Estimated by a model fitted to DFT

{"formula": "polar orthorhombic HfO2", "case": "Ni_i interstitial beside an extra, interstitial H atom", "xc": "ML-estimated HSE06", "binding energy (positive if they attract) (H_i(+1) + Ni_i(+2) → H_i–Ni_i(+3)) [eV]": -0.2}
{"formula": "rutile SnO2", "sg": "P42/mnm", "case": "C substituting for Sn next to an extra, interstitial H atom", "xc": "ML-HSE06", "stabilization energy of the pair in C_Sn(0) + H_i(+1) → C_Sn–H_i(+1) [eV]": 1.46}
{"formula": "diamond-cubic Ge", "sg": "Fd-3m", "case": "Zn_Ge substitution beside arsenic at a germanium site", "xc": "ML-HSE06", "binding energy associated with As_Ge(+1) + Zn_Ge(-2) → As_Ge–Zn_Ge(-1) [eV]": 0.87}
{"formula": "alpha-Al2O3", "case": "Ca substituting for Al next to a F atom occupying an O site", "xc": "estimated HSE06", "binding energy (positive if they attract) (Ca_Al(+1) + F_O(+1) → Ca_Al–F_O(+2)) [eV]": 0.26}